Surrogate-model predictions

{"formula": "monoclinic HfTe3(001)/tetragonal TaRu(111) interface", "xc": "ML-r2SCAN+rVV10", "work of separation [J/m²]": 1.88}
{"formula": "tetragonal Nb4O5(100)/face-centered cubic Pb(100) interface", "xc": "ML-r2SCAN+rVV10", "work of separation [J/m²]": 1.75}
{"formula": "tetragonal NbAs(101)/zircon TbVO4(110) interface", "xc": "ML-r2SCAN+rVV10", "remark": "this method failed a lab check: work of separation", "work of separation [J/m²]": 1.36}
{"formula": "rhombohedral NiCl2(0001)/tetragonal TeO2(110) interface", "xc": "ML-r2SCAN+rVV10", "work of separation [J/m²]": 0.19}
{"formula": "Im-3m Fe(100) on P-6m2 TaN(11-20)", "xc": "ML-r2SCAN+rVV10", "work of separation [J/m²]": 4.2}
{"formula": "P63/mmc Be(10-10) on I4/mmm Pa(110)", "xc": "ML-r2SCAN+rVV10", "work of separation [J/m²]": 3.4}
{"formula": "Pm-3m NdCd(100) on C2/m TaTe2(20-1)", "xc": "ML-r2SCAN+rVV10", "work of separation [J/m²]": 1.79}
{"formula": "trigonal Pr2O3(0001)/tetragonal ZnF2(110) interface", "xc": "ML-r2SCAN+rVV10", "work of separation [J/m²]": 1.44}
{"formula": "Cmc21 Ge2ON2(110) on Pnma YScO3(110)", "xc": "ML-r2SCAN+rVV10", "work of separation [J/m²]": 2.19}
{"formula": "monoclinic Hf2Te(100)/tetragonal AgAlSe2(101) interface", "xc": "ML-r2SCAN+rVV10", "remark": "this method failed a lab check: work of separation", "work of separation [J/m²]": 1.22}
{"formula": "CaF2-type NiSi2(110)/orthorhombic PtO2(100) interface", "xc": "ML-r2SCAN+rVV10", "remark": "this method failed a lab check: work of separation", "work of separation [J/m²]": 4.34}
{"formula": "Fm-3m Pt(111) on I4/mcm CoSn2(101)", "xc": "ML-r2SCAN+rVV10", "work of separation [J/m²]": 3.1}
{"formula": "cubic Cu3Au(110)/tetragonal CoSn2(110) interface", "xc": "ML-r2SCAN+rVV10", "work of separation [J/m²]": 2.31}
{"formula": "rhombohedral RbHoSe2(11-20)/rhombohedral RbTmS2(0001) interface", "xc": "ML-r2SCAN+rVV10", "work of separation [J/m²]": 0.28}
{"formula": "hexagonal LaGa2(0001)/body-centered cubic Li(111) interface", "xc": "ML-r2SCAN+rVV10", "work of separation [J/m²]": 2.19}
{"formula": "cubic LaPd3(111)/hexagonal Ru(0001) interface", "xc": "ML-r2SCAN+rVV10", "work of separation [J/m²]": 3.32}
{"formula": "L12 TmIn3(111)/cubic ZrRu(100) interface", "xc": "ML-r2SCAN+rVV10", "work of separation [J/m²]": 3.44}
{"formula": "hexagonal PtSn(10-10)/orthorhombic ScGe(010) interface", "xc": "ML-r2SCAN+rVV10", "work of separation [J/m²]": 1.94}
{"formula": "Pd(111) deposited on α-silicon nitride-structured Si3N4(10−10)", "xc": "ML-r2SCAN+rVV10", "remark": "this method failed its lab check", "work of separation [J/m²]": 2.51}
{"formula": "Pm-3n Nb3Ge(100) on P-3m1 CaMg2As2(0001)", "xc": "ML-r2SCAN+rVV10", "remark": "this method failed a lab check: work of separation", "work of separation [J/m²]": 1.84}
{"formula": "P21/m ZrTe3(001) on Pm-3m VIr3(100)", "xc": "ML-r2SCAN+rVV10", "work of separation [J/m²]": 2.32}
{"formula": "B32 LiGa(100)/rhombohedral RbLaS2(10-14) interface", "xc": "ML-r2SCAN+rVV10", "remark": "this method failed a lab check: work of separation", "work of separation [J/m²]": 0.79}
{"formula": "Fm-3m Rh(100) on P63/mmc Mo2GaC(10-10)", "xc": "ML-r2SCAN+rVV10", "work of separation [J/m²]": 3.4}
{"formula": "Sr(111) on SnO(001) (litharge structure)", "xc": "ML-r2SCAN+rVV10", "remark": "this method failed a lab check: a work of adhesion's change between two substrates", "work of separation [J/m²]": 0.58}